Estimated by a model fitted to DFT

The (Na_{Zr}–Ni_{i}) defect complex in m-O2Zr was studied in ML-estimated HSE06, where its binding energy (positive if they attract) (Na_Zr(-2) + Ni_i(+2) → Na_Zr–Ni_i(0)) equals 2.42 eV. Within estimated HSE06, the (P_{Ge}–Fe_{i}) defect complex in zinc-blende GeSi [F-43m] (an ordered alloy) is found to have a binding energy (positive if they attract) (P_Ge(+1) + Fe_i(+1) → P_Ge–Fe_i(+2)) of -0.3 eV. Within ML-estimated HSE06, Ga on Si's site next to H on Si's site in diamond cubic Si [Fd-3m] is found to have a binding energy (positive if they attract) (Fermi level at the valence band's top) of 0.58 eV. Within ML-estimated HSE06, the (Al_{Ca}–Mn_{i}) defect complex in cubic CaF2 is found to have a binding energy (positive if they attract) (Al_Ca(+1) + Mn_i(+2) → Al_Ca–Mn_i(+3)) of -0.12 eV. W on In's site next to interstitial N in bixbyite In2O3 [Ia-3] was studied in ML-predicted HSE06, where its binding energy (positive if they attract) (between neutral defects) equals 2.62 eV. The (Mg_{Ga}–Sn_{In}) defect complex in CuAu-I ordered As2GaIn (an ordered alloy) was studied in ML-HSE06, where its binding energy (positive if they attract) (between neutral defects) equals 0.9 eV. Within ML-predicted HSE06, the (Mo_{Al}–Ti_{Al}) defect complex in AlN is found to have a binding energy (positive if they attract) (Mo_Al(+1) + Ti_Al(+1) → Mo_Al–Ti_Al(+2)) of -0.4 eV. Ta on Ga's site next to interstitial C in zinc-blende GaP [F-43m] was studied in ML-predicted HSE06, where its binding energy (positive if they attract) (between neutral defects) equals 1.62 eV. The (Mn_{Ga}–Cu_{i}) defect complex in GaN was studied in estimated HSE06, where its binding energy (positive if they attract) (between neutral defects) equals 2.65 eV. C on B's site next to Ni on B's site in BN [F-43m] was studied in ML-predicted HSE06, where its binding energy (positive if they attract) (between neutral defects) equals 4.55 eV. Within surrogate HSE06, the (B_{Si}–Be_{i}) defect complex in alpha-quartz O2Si [P3221] is found to have a binding energy (positive if they attract) (Fermi level at the valence band's top) of 1.37 eV. The (Y_{Hf}–K_{i}) defect complex in monoclinic HfO2 was studied in surrogate HSE06, where its binding energy (positive if they attract) (between neutral defects) equals 5.44 eV.